Formula; Symmetry; System; Functional; Remark; (0/-) thermodynamic transition level above the valence band edge [eV]
AgBi2AsS2; I-4m2; Al replacing As (Al_As); ML-r2SCAN with HSE06 band edges; further charges may be stable; 0.28